Provenance: each value below was estimated by a machine-learned model emulating the named method, and none was calculated or measured. Some random noise has been added.

Entry for the nearest-neighbour pair of a substitutional Mo atom and Nb at a site normally held by Si in silicon: surrogate HSE06 pair binding energy (neutral charge states, negative if unbound) = 3.1 eV.
The predicted pairing energy (isolated neutral defects minus neutral pair, positive if bound) for Hf at an interstitial site in the first coordination shell of Be at a site normally held by Ge in germanium, using surrogate HSE06, is 2.1 eV.
Going by surrogate HSE06, the incremental interstitial binding energy for a single Na interstitial trapped by a complex of one vacancy and four Bi on adjoining lattice sites in silicon (remark: all defects neutral) should be 0.8 eV.
The surrogate HSE06 result for the interstitial binding energy (relative to the existing neutral cluster and a distant neutral interstitial, positive if bound) of the dopant-decorated vacancy InV in germanium with the Pd_i defect attached is 2.71 eV.
Estimated neutral complex binding energy for Sc substituting for Ge and Ba on the Si sublattice on neighbouring sites in SiGe, ordered as zinc blende (the real alloy is random) (surrogate HSE06): 2.63 eV.
For interstitial W attached to the vacancy-centred Sn4V cluster in Si, the surrogate HSE06 sequential binding energy (energy with which the preformed neutral cluster holds one further neutral interstitial) is 1.9 eV.
In this work, the neutral-pair binding energy (positive when the pair is more stable than its separate neutral parts) for a complex of Ru at a site normally held by Si and Ge substituting for Si at nearest-neighbour separation in silicon at the surrogate HSE06 level is about 0.2 eV.
In surrogate HSE06, the pair binding energy associated with Sb at a site normally held by Si and one Al atom in an interstitial position in adjacent positions in the Si (Fd-3m) lattice (remark: all defects neutral) is 0.34 eV.
Within the surrogate HSE06 approximation, the defect binding energy (pair and separate parts all uncharged, positive means bound) for one Ti atom in an interstitial position paired with Sc on the Si sublattice at nearest-neighbour distance in Si (Fd-3m) takes the value 1.6 eV.
The interstitial trapping energy (energy before capture minus energy after, neutral charge states throughout) for Mo at an interstitial site bound to a vacancy with one Se on neighbouring lattice sites in Ge, according to surrogate HSE06, is about 2.34 eV.
Surrogate HSE06 predicts the binding energy (drop in energy from two distant neutral defects to one neutral pair) for the Ta_i defect directly beside C occupying one Ge site in SiGe, ordered as zinc blende (the real alloy is random) to be 0.3 eV.
In the surrogate HSE06 description of an extra Ru atom between lattice sites held at a vacancy decorated with two B on adjacent substitutional sites in silicon, the incremental binding energy (separate cluster and interstitial minus the combined complex, all neutral) is 4.6 eV.
In the case of Ca occupying one Ge site next to interstitial Cr in Ge (Fd-3m), the association energy (energy released on pairing, with all species neutral) from surrogate HSE06 is 2.1 eV.
